Machine-learning estimates for known or invented materials (not first-principles results)

1. Ba-Ga-Bi compound Ba<sub>2</sub>GaBi<sub>5</sub> [No. 107]: ML-DFT-r2SCAN predicted E<sub>g</sub> 0.00 eV
2. Hf solute in Ta at 600 K: ML-DFT-r2SCAN intergranular segregation free energy -0.45 eV